{"compound": "lithium selenide (110)/ZnPtF₆ (12-32) junction", "method": "ML-r2SCAN+rVV10 with HSE06 band edges", "VBO (Li₂Se relative to ZnPtF₆) [eV]": 2.75}
{"compound": "amorphous Ge20Te46S34", "method": "an ML model of a learned potential", "ρ [g/cm3]": 4.27}
{"compound": "rhombohedral Ag₃Mo₃O₁₃Sb", "space_group": "R-3m", "system": "(10-11) surface", "method": "ML-r²SCAN", "ionization potential (IP) [eV]": 6.58}
{"compound": "gallium antimonide–In₀.₂₅Al₀.₇₅As heterointerface, coherently strained to (001)-oriented AlAs₀.₉₃₇₅Sb₀.₀₆₂₅", "method": "ML-HSE06 + SOC", "remark": "this method failed a lab check", "VBO (GaSb relative to In₀.₂₅Al₀.₇₅As) [eV]": 1.47}
{"compound": "monoclinic OsGa₂₈Nd₃La₇Ca₂₁", "space_group": "Cm", "method": "ML-r²SCAN", "plasma frequency [eV]": 1.59}
{"compound": "triclinic Sc₉P₇Pt₂", "space_group": "P-1", "method": "ML-r²SCAN", "estimated electronic band gap [eV]": 0.00}
{"compound": "orthorhombic rubidium selenide (Rb₄Se₃)", "space_group": "Cmcm", "method": "ML-r2SCAN+rVV10", "shear modulus of elasticity [GPa]": 8.2}
{"compound": "orthorhombic barium arsenide (Ba₅As₄)", "space_group": "Cmce", "system": "(110) surface, from the bulk band edges", "method": "ML-r2SCAN+rVV10", "ionization potential (IP) [eV]": 3.04}